# Learned estimates of DFT results for known or invented materials (not first-principles results)

Within ML-r²SCAN+U, TiMn5Si2Ge2O20 [Pmma] is found to have a predicted E_gap of 1.05 eV. KSr3OsO6 [C2] was studied in ML-DFT (r2SCAN), where its predicted E_gap equals 1.56 eV. Within ML-r²SCAN+rVV10, HgS3Si [I-42d] is found to have a predicted E_gap of 2.11 eV. Within ML-DFT (r2SCAN), AgCdCs2 [Cmcm] is found to have a predicted E_gap of 0.00 eV.